1. copper containing dissolved thallium at 750 kelvin: ML-r²SCAN free energy of solute segregation to grain boundaries -0.73 eV
2. N solute in hcp Co at 400 K: ML-r²SCAN free energy of solute segregation to grain boundaries -0.58 eV
3. nickel containing dissolved phosphorus at 750 kelvin: ML-r²SCAN free energy of solute segregation to grain boundaries -1.02 eV
4. aluminum containing dissolved gallium at 550 kelvin: ML-r²SCAN free energy of solute segregation to grain boundaries -0.23 eV
5. silver containing dissolved iodine at 600 kelvin: ML-r²SCAN free energy of solute segregation to grain boundaries -0.63 eV
6. silver containing dissolved strontium at 700 kelvin: ML-r²SCAN free energy of solute segregation to grain boundaries -0.87 eV
7. nickel containing dissolved carbon at 750 kelvin: ML-r²SCAN free energy of solute segregation to grain boundaries -0.80 eV
8. nickel containing dissolved magnesium at 900 kelvin: ML-r²SCAN free energy of solute segregation to grain boundaries -0.55 eV
9. Na in Rh at 550 K: ML-r²SCAN free energy of solute segregation to grain boundaries -0.76 eV
10. aluminum containing dissolved bromine at 800 kelvin: ML-r²SCAN free energy of solute segregation to grain boundaries -1.60 eV
11. platinum containing dissolved technetium at 650 kelvin: ML-r²SCAN free energy of solute segregation to grain boundaries 0.01 eV
12. copper containing dissolved germanium at 800 kelvin: ML-r²SCAN free energy of solute segregation to grain boundaries -0.38 eV